At the ML-DFT-r2SCAN level, crystalline OsRu/a-Al2O3 (remark: a learned potential made the glass; this method failed a lab check) shows an effective work function (EWF) of 4.9 eV. At the ML-DFT-r2SCAN level, crystalline NbTaC2/a-HfO2 (remark: a learned potential made the glass; this method failed a lab check) shows an effective work function (EWF) of 4.0 eV. According to ML-DFT-r2SCAN, TaZr/a-SiO2 (remark: a learned potential made the glass; this method failed a lab check) has an effective work function (EWF) of 3.7 eV. According to ML-DFT-r2SCAN, ScPt/a-ZrO2, interfacial oxygen 2 nm⁻² (remark: a learned potential made the glass; this method failed a lab check) has an effective work function (EWF) of 3.7 eV. At the ML-DFT-r2SCAN level, Tc3Re/a-HfSiO4 (remark: a learned potential made the glass; this method failed a lab check) shows an effective work function (EWF) of 4.3 eV. According to ML-DFT-r2SCAN, Al3Os/a-ZrO2 (remark: a learned potential made the glass; this method failed a lab check) has an effective work function (EWF) of 3.7 eV. At the ML-DFT-r2SCAN level, NiV on amorphous Al2O3 (remark: a learned potential made the glass; this method failed a lab check) shows an effective work function (EWF) of 4.2 eV. At the ML-DFT-r2SCAN level, crystalline Nb3Ru/a-Al2O3, interfacial oxygen 2 nm⁻² (remark: a learned potential made the glass; this method failed a lab check) shows an effective work function (EWF) of 4.1 eV. At the ML-DFT-r2SCAN level, Hf3Cr on amorphous Al2O3 (remark: a learned potential made the glass; this method failed a lab check) shows an effective work function (EWF) of 3.6 eV. According to ML-DFT-r2SCAN, AlOs/a-ZrO2 (remark: a learned potential made the glass; this method failed a lab check) has an effective work function (EWF) of 3.9 eV. At the ML-DFT-r2SCAN level, crystalline W3Mg/a-Al2O3 (remark: a learned potential made the glass; this method failed a lab check) shows an effective work function (EWF) of 4.1 eV. According to ML-DFT-r2SCAN, BeTa on amorphous ZrO2 (remark: a learned potential made the glass; this method failed a lab check) has an effective work function (EWF) of 3.9 eV. At the ML-DFT-r2SCAN level, AuIr/a-Al2O3 (remark: a learned potential made the glass; this method failed a lab check) shows an effective work function (EWF) of 5.0 eV. At the ML-DFT-r2SCAN level, crystalline ZrC/a-ZrO2 (remark: a learned potential made the glass; this method failed a lab check) shows an effective work function (EWF) of 4.4 eV. According to ML-DFT-r2SCAN, AlIr on amorphous SiO2 (remark: a learned potential made the glass; this method failed a lab check) has an effective work function (EWF) of 4.1 eV. At the ML-DFT-r2SCAN level, W3Ag on amorphous SiO2 (remark: a learned potential made the glass; this method failed a lab check) shows an effective work function (EWF) of 4.0 eV. According to ML-DFT-r2SCAN, crystalline Ag3Zr on amorphous SiO2 (remark: a learned potential made the glass; this method failed a lab check) has an effective work function (EWF) of 3.9 eV. According to ML-DFT-r2SCAN, crystalline TiBeC2/a-HfO2 (remark: a learned potential made the glass; this method failed a lab check) has an effective work function (EWF) of 3.9 eV. At the ML-DFT-r2SCAN level, crystalline PtMo/a-HfSiO4, interfacial oxygen 4.5 nm⁻² (remark: a learned potential made the glass; this method failed a lab check) shows an effective work function (EWF) of 5.3 eV. At the ML-DFT-r2SCAN level, largely disordered ReY/a-HfSiO4 (remark: a learned potential made the glass; this method failed a lab check) shows an effective work function (EWF) of 3.7 eV. At the ML-DFT-r2SCAN level, Pd3Hf/a-SiO2 (remark: a learned potential made the glass; this method failed a lab check) shows an effective work function (EWF) of 4.3 eV. At the ML-DFT-r2SCAN level, AuMo/a-Al2O3, interfacial oxygen 7 nm⁻² (remark: a learned potential made the glass; this method failed a lab check) shows an effective work function (EWF) of 5.7 eV. At the ML-DFT-r2SCAN level, crystalline TaWN2/a-ZrO2 (remark: a learned potential made the glass; this method failed a lab check) shows an effective work function (EWF) of 4.4 eV. According to ML-DFT-r2SCAN, FeSn/a-Al2O3 (remark: a learned potential made the glass; this method failed a lab check) has an effective work function (EWF) of 4.5 eV.